Values estimated by a neural network for materials that may not exist

* CdBe2Se3 [Imm2]: ML-r²SCAN+rVV10 formation energy per atom -0.82 eV/atom
* MgZn3S4(100) slab [P-43m], from the bulk band edges: ML-HSE06 IP 6.46 eV
* hexagonal titanium monoselenide (10-10) on a cubic magnesium aluminate (110) substrate: ML-r²SCAN+rVV10 (remark: this method failed a lab check) separation work 1.12 J m⁻²
* RbMgInF6 [Imma]: ML-r2SCAN electron effective mass m* 0.64 m_e
* Y2GdH3O3 [P3m1]: an ML model of an optimally tuned hybrid with spin-orbit coupling estimated bandgap energy 4.99 eV
* hexagonal titanium diboride (0001)/orthorhombic La2TiO5(001): ML-r²SCAN+rVV10 with HSE06 band edges (remark: this method failed a lab check) n-type Schottky barrier height 0.90 eV
* ZrAl3 on SiGe(110): ML-r2SCAN interfacial energy 1.06 J m⁻²
* monolayer WSSe (S side down) on NiSi2(110): ML-r²SCAN+rVV10 with HSE06 band edges (remark: this method failed a lab check) n-type Schottky barrier height 0.87 eV
* Al0.6875Ga0.3125As/germanium heterostructure, (001) orientation, at the in-plane lattice constant of GaAs: ML-HSE06 + SOC (remark: this method failed a lab check) conduction band offset E_c(Ge) − E_c(Al0.6875Ga0.3125As) -0.18 eV
* amorphous aluminum-germanium-hydrogen (24 at.% Al, 47 at.% Ge and 29 at.% H, density 2.272 g/cm³): ML-r²SCAN+rVV10 (remark: a learned potential made the glass) formation energy relative to the pure elements 0.06 eV/atom
* amorphous Hf39N27La21Mg13 oxide: ML-r²SCAN+rVV10 (remark: a learned potential made the glass) E 104 GPa
* Na2PdTeO6(321) slab [Im-3m], from the bulk band edges: ML-HSE06 IP 7.51 eV